Approximate values: calculated results with some random noise added.

For Cl in Mo at 500 K, the free energy of grain boundary segregation at the approximate r²SCAN level of theory is about -2.38 eV.
According to approximate r²SCAN with HSE06 band edges, the hole barrier height for a Mg2Au/AlN(000-1) Schottky contact (remark: this method failed its lab check) equals about 3.43 eV.
Using approximate r²SCAN+rVV10 with HSE06 band edges, we find that the Ec(Sr2SnS4) - Ec(SiC) for the Sr2SnS4(100)/SiC(110) [F-43m] heterojunction is about 0.11 eV.
Result for P-doped a-Ti0.50(Si,Ge)0.50/Si0.5Ge0.5 contact sample 9 (dopant on Si site 2, plane 3, coordination: 2 Ge + 2 Si), approximate HSE06+SOC level, impurity segregation energy from the bulk: about -0.32 eV.
Applied to diffusion of interstitial tin in polar orthorhombic HfO2 (charge state 0), approximate r²SCAN gives the upper-bound migration barrier for 3D percolation as about 2.1 eV.
For the oxygen–hydrogen complex (O_C–H_i) in 3C-SiC (F-43m, no. 216), the (+/3+) charge transition level above the VBM expected from approximate r²SCAN is 0.26 eV.
The approximate r²SCAN metastable (−/0) charge transition level above the VBM for Ca on Y's site next to N on O's site in cubic Y2O3 (Ia-3) is about 1.0 eV.
The approximate r²SCAN prediction for the ΔEm ([0 0 1] direction) of diffusion of interstitial bromine in zircon-type ZrSiO4 (charge state +1) is 0.59 eV.
Approximate HSE06 metastable (4+/5+) charge transition level below the CBM for N on O's site next to Nb on Zr's site in monoclinic ZrO2 (P21/c) (remark: N_O–Nb_Zr(+5) may not be converged): about 3.18 eV.
For an interstitial chlorine impurity at the film-substrate interface of Si0.5Ge0.5 on Si(111) (0.65 x 10^14 cm^-2) (remark: the alloy is an ordered stand-in), the E_seg (relative to bulk Si0.5Ge0.5) at the approximate r²SCAN level of theory is 0.05 eV.
The approximate r²SCAN+rVV10 functional places the work of separation W_sep for Pm-3m FeNi3(100) on Pnma Sr3GeO(010) (remark: this method failed a lab check: work of separation) at about 0.89 J m⁻².
Estimated (3−/2−) charge transition level above the VBM for the carbon–fluorine complex (CO–FO) in ordered Hf0.5Zr0.5O2 (Pc, no. 7, alloy with ordered site occupancy) (approximate HSE06): about 5.37 eV.
If you need the Ec(Mo0.25W0.75S2) - Ec(MoTe2) for Mo0.25W0.75S2 on MoTe2, approximate r²SCAN+rVV10 with HSE06 band edges gives -0.33 eV.
For the upper-bound migration barrier for 3D percolation for diffusion of interstitial manganese in rutile TiO2 (charge state +3, unpaired electrons: 4), the approximate r²SCAN value is 1.0 eV.
Estimated pair binding energy (positive = bound) for neutral defects for C on N's site next to Si on N's site in β-Si3N4 (P63/m) (approximate HSE06): about 4.32 eV.
Applied to diffusion of interstitial fluorine in β-Ga2O3 (charge state -1), approximate r²SCAN gives the ΔEm ([0 1 0] direction) as 0.76 eV.
The approximate r²SCAN result for the ΔEm ([0 1 0] direction) of Ag migration by the interstitial mechanism in InGaZnO4 (P2/m, ordered crystalline, charge +2, unpaired electrons: 1) (remark: In r2SCAN a form with the displaced host atom further from the guest, or the host further rearranged, lies up to 0.2 eV below the lowest compact form) is 0.7 eV.
